Surrogate-model predictions

ML-predicted r²SCAN+rVV10 run on cubic Mg2Ge(110) grown on cubic antiperovskite Na3OCl(110) finished: work of separation = 1 J/m²
ML-predicted r²SCAN+rVV10 run on Pnma MoGe2(100) on Cmcm TiSi2(010) finished: work of separation = 3.2 J/m²
ML-predicted r²SCAN+rVV10 run on P63/mmc Ru(0001) on Pnma LaAsTe(100) (remark: this method failed a lab check: work of separation) finished: work of separation = 2.2 J/m²
ML-predicted r²SCAN+rVV10 run on tetragonal NbRu(110) grown on cubic CoSi(100) finished: work of separation = 4.5 J/m²
ML-predicted r²SCAN+rVV10 run on hexagonal MgB2(10-11) grown on trigonal La2O3(01-11) (remark: this method failed a lab check: work of separation) finished: work of separation = 1.3 J/m²
ML-predicted r²SCAN+rVV10 run on orthorhombic Ru5Si3(110) grown on tetragonal CuInS2(110) (remark: this method failed a lab check: work of separation) finished: work of separation = 2.2 J/m²
ML-predicted r²SCAN+rVV10 run on chalcopyrite CuAlTe2(103) grown on cubic BaF2(110) finished: work of separation = 0.4 J/m²
ML-predicted r²SCAN+rVV10 run on AgMg(110) on top of HfO2(001) (tetragonal zirconia structure) (remark: this method failed a lab check: a work of adhesion's change between two substrates) finished: work of separation = 1 J/m²
ML-predicted r²SCAN+rVV10 run on Fm-3m Au(100) on I4/mmm Ca2ZnN2(001) (remark: this method failed a lab check: work of separation) finished: work of separation = 1.1 J/m²
ML-predicted r²SCAN+rVV10 run on orthorhombic CaSnO3(001) grown on cubic CdTe(110) finished: work of separation = 0.6 J/m²
ML-predicted r²SCAN+rVV10 run on hexagonal TaS2(0001) grown on orthorhombic ScAlN2(100) [wurtzite (11-20)] (remark: this method failed a lab check: work of separation) finished: work of separation = 1 J/m²
ML-predicted r²SCAN+rVV10 run on P63/mmc NiSb(10-11) on P63mc ZnS(10-10) (remark: this method failed a lab check: work of separation) finished: work of separation = 1.4 J/m²
ML-predicted r²SCAN+rVV10 run on cubic ScS(100) grown on cubic LaZn(110) finished: work of separation = 1.2 J/m²
ML-predicted r²SCAN+rVV10 run on fcc Cu(111) grown on cubic GaSb(110) (remark: this method failed a lab check: work of separation) finished: work of separation = 1.6 J/m²
ML-predicted r²SCAN+rVV10 run on tetragonal TiAl(001) grown on cubic Laves phase NdMg2(100) finished: work of separation = 2.8 J/m²
ML-predicted r²SCAN+rVV10 run on orthorhombic LaRh(010) grown on cubic GeTe(100) (remark: this method failed a lab check: work of separation) finished: work of separation = 1.8 J/m²
ML-predicted r²SCAN+rVV10 run on monoclinic MgWO4(010) grown on tetragonal CuGaSe2(101) finished: work of separation = 0.4 J/m²
ML-predicted r²SCAN+rVV10 run on tetragonal ZnGeAs2(110) grown on cubic ScAuSn(110) finished: work of separation = 1.6 J/m²
ML-predicted r²SCAN+rVV10 run on orthorhombic ScSi(111) grown on trigonal MgI2(0001) (remark: this method failed a lab check: work of separation) finished: work of separation = 0.3 J/m²
ML-predicted r²SCAN+rVV10 run on orthorhombic LaInO3(100) grown on cubic CsAu(110) finished: work of separation = 0.9 J/m²
ML-predicted r²SCAN+rVV10 run on R-3m TlErS2(0001) on R-3m RbYS2(11-20) finished: work of separation = 0.3 J/m²
ML-predicted r²SCAN+rVV10 run on Cu3Au-type HfIr3(111) grown on cubic Laves phase ZrW2(111) finished: work of separation = 6 J/m²
ML-predicted r²SCAN+rVV10 run on monoclinic Ni3Sn4(001) grown on rhombohedral LiRhO2(10-14) (remark: this method failed a lab check: work of separation) finished: work of separation = 1.7 J/m²
ML-predicted r²SCAN+rVV10 run on Fm-3m Al(111) on P6/mmm NbAu2(10-11) finished: work of separation = 3 J/m²